Machine-learning estimates, not calculations

α-alumina (R-3c), vacancy–Br defect pair (V(O)–Br(O)) by ML-predicted HSE (remark: shallow levels aren't counted) -> (2+/+) double donor level below the conduction band 4.63 eV
hafnium oxide (Pca2_1), Ta–Ag defect pair (Ta(Hf)–Ag(Hf)) by ML-estimated HSE (remark: shallow levels aren't counted) -> (2−/3−) triple acceptor level below the conduction band 0.88 eV
4H-SiC (P63mc), F on C's site next to Mg on C's site by surrogate HSE (remark: shallow levels aren't counted) -> (+/0) donor level below the conduction band 1.3 eV